Output of a DFT surrogate:

[ML-HSE06] orthorhombic AuYSrTe3 in Pnma, (111)-oriented surface, from the bulk band edges: VBM depth below vacuum = 4.95 eV